These calculated values have been blurred a little, so none is exact

4H-SiC (P63mc), B on Si's site next to Be on Si's site / approximate HSE / E_b (B_Si⁰ + Be_Si⁰ ⇌ (B_Si-Be_Si)⁰, > 0 is attractive): 0.85 eV
monoclinic hafnium oxide (P2₁/c, monoclinic), Ti–vacancy defect pair (TiHf–VO) / approximate HSE / E_b (Fermi level at the host's own trapped hole's level, > 0 is attractive): 0.32 eV
beta-Ga2O3 (C2/m), C on O's site next to Hf on Ga's site / approximate HSE / E_b (C_O⁻² + Hf_Ga⁺¹ ⇌ (C_O-Hf_Ga)⁻¹, > 0 is attractive): 0.55 eV
zincblende gallium arsenide, C–C defect pair (CAs–CAs) / approximate HSE / E_b (Fermi energy at the valence band edge, > 0 is attractive): -0.71 eV